Estimated by a model fitted to DFT

{"formula": "BN", "sg": "F-43m, no. 216", "case": "B-site Cd neighboring B-site Si (Cd_{B}–Si_{B})", "xc": "surrogate HSE", "Eb (> 0 is attractive) for (Cd_{B}–Si_{B})[0] from Cd_{B}[1−] + Si_{B}[1+] [eV]": 0.66}
{"formula": "Sc2O3", "sg": "Ia-3", "case": "B migration by the interstitial mechanism, bixbyite, charge -1", "xc": "ML-predicted HSE", "migration barrier [eV]": 2.11}
{"formula": "wurtzite AlN", "sg": "P63mc, no. 186", "case": "N-site Cl neighboring Al-site Fe (Cl_{N}–Fe_{Al})", "xc": "ML-estimated HSE", "Eb (> 0 is attractive) for EF = Ev + Eg/2 [eV]": 1.32}
{"formula": "GaN", "sg": "P63mc", "case": "Cr migration by the interstitial mechanism, wurtzite, charge +2", "xc": "ML-estimated r²SCAN", "migration barrier [eV]": 1.46}
{"formula": "4H-SiC", "sg": "P63mc", "case": "As on Si's site next to K on Si's site", "xc": "surrogate HSE", "remark": "shallow levels aren't counted", "(1−/2−) charge transition level above the VBM [eV]": 1.82}
{"formula": "bixbyite In2O3", "sg": "Ia-3", "case": "Ca on In's site next to interstitial Li", "xc": "estimated HSE", "remark": "shallow levels aren't counted", "(1+/0) charge transition level above the VBM [eV]": 0.32}
{"formula": "HfZrO4", "sg": "Pc, no. 7", "case": "Hf-site In neighboring a Hf-site vacancy (In_{Hf}–V_{Hf}), an ordered alloy", "xc": "surrogate HSE", "Eb (> 0 is attractive) for neutral pair from neutral constituents [eV]": 0.82}
{"formula": "HfSiO4", "sg": "I41/amd", "case": "Fe on Hf's site next to Y on Hf's site", "xc": "ML-HSE", "Eb (> 0 is attractive) for (Fe_{Hf}–Y_{Hf})[1−] from Fe_{Hf}[0] + Y_{Hf}[1−] [eV]": 0.13}
{"formula": "monoclinic HfO2", "sg": "P21/c", "case": "N on O's site next to Re on Hf's site", "xc": "estimated HSE", "Eb (> 0 is attractive) for neutral pair from neutral constituents [eV]": 2.88}
{"formula": "Ga2O3", "sg": "C2/m", "case": "Pd migration by the interstitial mechanism, β-phase, charge +1", "xc": "ML-estimated r²SCAN", "migration barrier [eV]": 0.24}
{"formula": "cuprite Cu2O", "case": "interstitial Br diffusion, singly negative", "xc": "surrogate r²SCAN", "migration barrier [eV]": 0.23}
{"formula": "zinc-blende BAs", "case": "B-vacancy-assisted migration of B-site C, net charge 0", "xc": "ML-r²SCAN", "migration barrier [eV]": 3.98}
{"formula": "diamond-cubic Ge", "sg": "Fd-3m", "case": "Ga on Ge's site next to Mo on Ge's site", "xc": "estimated HSE", "remark": "shallow levels aren't counted", "(1+/0) charge transition level above the VBM [eV]": 0.6}
{"formula": "zinc-blende GaP", "case": "P-site vacancy neighboring a P-site vacancy (V_{P}–V_{P})", "xc": "ML-estimated HSE", "remark": "shallow levels aren't counted", "(2+/0) charge transition level above the VBM [eV]": 0.69}
{"formula": "C", "sg": "Fd-3m", "case": "Ru on C's site next to interstitial Co", "xc": "ML-HSE", "Eb (> 0 is attractive) for (Ru_{C}–Co_{i})[2−] from Ru_{C}[1−] + Co_{i}[1−] [eV]": 2.63}
{"formula": "β-Si3N4", "case": "N-site As neighboring Si-site In (As_{N}–In_{Si})", "xc": "ML-HSE", "remark": "shallow levels aren't counted", "(3+/1+) charge transition level below the CBM [eV]": 5.15}
{"formula": "alpha-Al2O3", "case": "Al-site C neighboring O-site P (C_{Al}–P_{O})", "xc": "estimated HSE", "remark": "shallow levels aren't counted", "(6+/4+) charge transition level above the VBM [eV]": 0.32}
{"formula": "diamond-cubic Si", "case": "interstitial As diffusion, triply positive", "xc": "ML-predicted r²SCAN", "migration barrier [eV]": 1.43}
{"formula": "rutile SnO2", "sg": "P42/mnm, no. 136", "case": "O-site Te neighboring O-site Te (Te_{O}–Te_{O})", "xc": "surrogate HSE", "Eb (> 0 is attractive) for (Te_{O}–Te_{O})[2+] from Te_{O}[0] + Te_{O}[2+] [eV]": 1.29}
{"formula": "InGaZnO4", "sg": "P2/m, no. 10", "case": "In-site La neighboring Zn-site Sc (La_{In}–Sc_{Zn}), an ordered alloy", "xc": "ML-estimated HSE", "Eb (> 0 is attractive) for neutral pair from neutral constituents [eV]": 0.09}
{"formula": "wurtzite BeO", "sg": "P63mc", "case": "C on Be's site next to Y on Be's site", "xc": "ML-HSE", "remark": "shallow levels aren't counted", "(3+/1+) charge transition level below the CBM [eV]": 5.29}
{"formula": "zinc-blende SiGe", "sg": "F-43m, no. 216", "case": "Ge-site Y neighboring Ni at an interstitial site (Y_{Ge}–Ni_{i}), an ordered alloy", "xc": "ML-HSE", "Eb (> 0 is attractive) for neutral pair from neutral constituents [eV]": 0.68}
{"formula": "monoclinic ZrO2", "sg": "P21/c, no. 14", "case": "O-site I neighboring a Zr-site vacancy (I_{O}–V_{Zr})", "xc": "ML-predicted HSE", "Eb (> 0 is attractive) for (I_{O}–V_{Zr})[3−] from I_{O}[1+] + V_{Zr}[4−] [eV]": 3.31}
{"formula": "fluorite-type NiSi2", "case": "Si-vacancy-assisted migration of Si-site In", "xc": "ML-estimated r²SCAN", "migration barrier [eV]": 1.92}
{"formula": "zinc-blende ZnS", "case": "Zn-site Nb neighboring Cu at an interstitial site (Nb_{Zn}–Cu_{i})", "xc": "surrogate HSE", "Eb (> 0 is attractive) for (Nb_{Zn}–Cu_{i})[2+] from Nb_{Zn}[1+] + Cu_{i}[1+] [eV]": -0.18}
{"formula": "α-SnO", "sg": "P4/nmm, no. 129", "case": "Sn-site Na neighboring O-site P (Na_{Sn}–P_{O})", "xc": "ML-predicted HSE", "Eb (> 0 is attractive) for (Na_{Sn}–P_{O})[2−] from Na_{Sn}[1−] + P_{O}[1−] [eV]": -0.38}
{"formula": "fluorite CaF2", "case": "F-site Cl neighboring a F-site vacancy (Cl_{F}–V_{F})", "xc": "ML-HSE", "Eb (> 0 is attractive) for (Cl_{F}–V_{F})[1+] from Cl_{F}[0] + V_{F}[1+] [eV]": 0.67}
{"formula": "zinc-blende GaAs", "sg": "F-43m", "case": "In on Ga's site next to Sn on Ga's site", "xc": "ML-estimated HSE", "Eb (> 0 is attractive) for neutral pair from neutral constituents [eV]": -0.02}
{"formula": "B4 ZnO", "case": "Zn-site Si neighboring Cu at an interstitial site (Si_{Zn}–Cu_{i})", "xc": "surrogate HSE", "Eb (> 0 is attractive) for neutral pair from neutral constituents [eV]": -0.54}
{"formula": "Si2N2O", "sg": "Cmc21, no. 36", "case": "Si-site Al neighboring Si-site Ca (Al_{Si}–Ca_{Si})", "xc": "estimated HSE", "Eb (> 0 is attractive) for (Al_{Si}–Ca_{Si})[0] from Al_{Si}[0] + Ca_{Si}[0] [eV]": 1.15}
{"formula": "zinc-blende AlAs", "case": "interstitial Ge diffusion, doubly positive", "xc": "ML-predicted r²SCAN", "migration barrier [eV]": 1.23}
{"formula": "α-quartz GeO2", "case": "interstitial Mo diffusion, net charge +4", "xc": "surrogate r²SCAN", "migration barrier [eV]": 1.37}